- ZnGeN2(100) (Pna21)/CdTe(110) (F-43m): ML-r2SCAN+rVV10 with HSE06 band edges electron barrier from CdTe into ZnGeN2 0.95 eV
- Cu2HgSiS4(110) (Pmn21)/ScAlCO(01-12) (R-3m): ML-r2SCAN+rVV10 with HSE06 band edges electron barrier from ScAlCO into Cu2HgSiS4 -0.60 eV
- KZnF3(100) (Pm-3m)/NaYS2(0001) (R-3m): ML-r2SCAN+rVV10 with HSE06 band edges electron barrier from NaYS2 into KZnF3 0.73 eV
- Tm2O2S(0001) (P-3m1)/Te2SO7(010) (Pmn21): ML-r2SCAN+rVV10 with HSE06 band edges (remark: 4f levels left out) electron barrier from Te2SO7 into Tm2O2S 2.85 eV
- Ba3As2O8(0001) (R-3m)/ZrO2(111) (Fm-3m): ML-r2SCAN+rVV10 with HSE06 band edges electron barrier from ZrO2 into Ba3As2O8 3.02 eV
- Cs2PtCl6(110) (Fm-3m)/HfO2(101) (P42/nmc), coincidence cell 4: ML-r2SCAN+rVV10 with HSE06 band edges electron barrier from HfO2 into Cs2PtCl6 -3.35 eV
- AlPO4(0001) (P3121)/Lu2O3(100) (Ia-3): ML-r2SCAN+rVV10 with HSE06 band edges electron barrier from Lu2O3 into AlPO4 0.59 eV
- Lu2Ti2O7(100) (Fd-3m)/InP(100) (F-43m), coincidence cell 2: ML-r2SCAN+rVV10 with HSE06 band edges electron barrier from InP into Lu2Ti2O7 0.42 eV
- CuAlTe2(110) (I-42d)/CuAlO2(01-12) (R-3m): ML-r2SCAN+rVV10 with HSE06 band edges electron barrier from CuAlO2 into CuAlTe2 0.00 eV
- P42/nmc HfO2(001) on C2/c SrSiO3(10-1): ML-r2SCAN+rVV10 with HSE06 band edges electron barrier from SrSiO3 into HfO2 -0.06 eV
- SiGe(110) (F-43m)/BaSi2O5(100) (Pnma): ML-r2SCAN+rVV10 with HSE06 band edges electron barrier from BaSi2O5 into SiGe -4.04 eV
- Na3OCl(100) (Pm-3m)/LaSF(001) (P4/nmm): ML-r2SCAN+rVV10 with HSE06 band edges electron barrier from LaSF into Na3OCl 1.07 eV
- HgI2(001) (P42/nmc)/HfS2(0001) (P-3m1): ML-r2SCAN+rVV10 with HSE06 band edges electron barrier from HfS2 into HgI2 0.44 eV
- Si(110) (Fd-3m)/PrPO4(10-10) (P3121): ML-r2SCAN+rVV10 with HSE06 band edges (remark: 4f levels left out) electron barrier from PrPO4 into Si -2.17 eV
- Ba2PdF6(100) (Cmce)/InGaSb2(100) (P-4m2) [zincblende (110)], coincidence cell 2: ML-r2SCAN+rVV10 with HSE06 band edges electron barrier from InGaSb2 into Ba2PdF6 0.52 eV
- ZnSb(001) (Pbca)/CaO(100) (Fm-3m): ML-r2SCAN+rVV10 with HSE06 band edges electron barrier from CaO into ZnSb -2.60 eV
- SrMg2N2(10-11) (P-3m1)/InSe(0001) (P-6m2): ML-r2SCAN+rVV10 with HSE06 band edges electron barrier from InSe into SrMg2N2 2.76 eV
- Ba4Sb2O(101) (I4/mmm)/Cu2ZnGeS4(001) (I-42m): ML-r2SCAN+rVV10 with HSE06 band edges electron barrier from Cu2ZnGeS4 into Ba4Sb2O 0.31 eV
- LiF(100) (Fm-3m)/ScVO4(100) (I41/amd): ML-r2SCAN+rVV10 with HSE06 band edges electron barrier from ScVO4 into LiF 5.68 eV
- SrBi2Ta2O9(100) (Cmc21)/CaHCl(001) (P4/nmm): ML-r2SCAN+rVV10 with HSE06 band edges electron barrier from CaHCl into SrBi2Ta2O9 -2.50 eV
- PtF4(100) (Fdd2)/RbErS2(10-14) (R-3m), coincidence cell 2: ML-r2SCAN+rVV10 with HSE06 band edges (remark: 4f levels left out) electron barrier from RbErS2 into PtF4 -1.45 eV
- Tb2O2Te(102) (I4/mmm)/LuVO4(100) (I41/amd): ML-r2SCAN+rVV10 with HSE06 band edges (remark: 4f levels left out) electron barrier from LuVO4 into Tb2O2Te 1.04 eV
- MgSe2(100) (Pa-3)/PbSe(111) (Fm-3m): ML-r2SCAN+rVV10 with HSE06 band edges electron barrier from PbSe into MgSe2 0.66 eV
- Pnnm FeP2(101) on Cmc21 Bi2GeO5(100): ML-r2SCAN+rVV10 with HSE06 band edges electron barrier from Bi2GeO5 into FeP2 0.04 eV